None of the values below was calculated or measured; each is a machine-learned estimate of what the named method would yield. Some random noise has been added.

As for a cluster of one Be and one As substituted next to a vacancy in germanium (remark: all defects neutral), the cumulative binding energy with estimated HSE06 comes out at 2.5 eV.
Estimated HSE06 puts the pair dissociation energy (energy needed to split the neutral pair into isolated neutral defects) for the 1NN complex of S at an interstitial site with one Na atom in place of a host Si atom in SiGe, ordered as zinc blende (the real alloy is random) at about 2.42 eV.
Within the estimated HSE06 approximation, the total vacancy-dopant binding energy for a vacancy decorated with one Zn and two Sn on adjacent substitutional sites in silicon (remark: all defects neutral) takes the value 3.9 eV.
In the case of the first-neighbour pair formed by one P atom in place of a host Ge atom and the Co_Si substitutional defect in SiGe (F-43m), the binding energy (separated minus paired, all defects neutral) from estimated HSE06 is 2.0 eV.
Q: What is the estimated HSE06 binding energy of the added interstitial for a cluster of four C substituted next to a vacancy in germanium with an extra Au atom between lattice sites attached (remark: all defects neutral)? A: about 4.30 eV.
